Rough figures, taken from calculations and perturbed at random.

For reference, the approximate dielectric-dependent hybrid with spin–orbit coupling valence band offset (first layer relative to the second layer) for the interface of Sr0.5Pb0.5Hf0.25Ti0.75O3 with CaHfO3, strained to CaHfO3 (001) is 1.4 eV.
Here the valence band offset (film relative to the substrate) for the As2Se3(010) [P2_1/c]/K2Pt(110) [Fm-3m] heterointerface is given by approximate r2SCAN+rVV10 with HSE06 band edges as 0.45 eV.
Within the approximate r2SCAN approximation, the change in band lineup (In0.5Al0.5As minus InP) for substitutional Bi on the As or P site at the In0.5Al0.5As/InP(001) heterointerface (1.43×10¹⁴ cm⁻²) takes the value -0.01 eV.
For Mg2Au on 3C-SiC(001) (remark: this method failed its lab check), the electron barrier height expected from approximate r2SCAN with HSE06 band edges is 0.28 eV.
Note on an In-on-Ga substitution complexed with a missing Ga atom in monoclinic gallium(III) oxide (remark: In_Ga–v_Ga can rearrange into a lower defect; v_Ga can rearrange into a lower defect): binding energy Eb (neutral pair from neutral constituents, energy cost of separating the pair) with approximate HSE06 is 0.2 eV.
We consider Hf migration by the interstitial mechanism in GaP (F-43m, zinc-blende, charge +4), for which the approximate r2SCAN 3D migration energy barrier Em is 2.13 eV.
Applied to germanium occupying the silicon site at the interface of GaP grown on (001)-oriented silicon (0.84×10¹⁴ cm⁻²), approximate r2SCAN gives the segregation energy from bulk Si as 0.0 eV.
Approximate PBE0 predicts the transition level (−4/−5) above Ev for a La-on-Hf substitution complexed with a Ta-on-Hf substitution in o-hafnia (Pca2_1) (remark: some electrons of La_Hf–Ta_Hf(-4) may be the host's own; La_Hf–Ta_Hf(-4) may not be converged; some electrons of La_Hf–Ta_Hf(-5) may be the host's own; La_Hf–Ta_Hf(-5) may not be converged) to be about 6.5 eV.
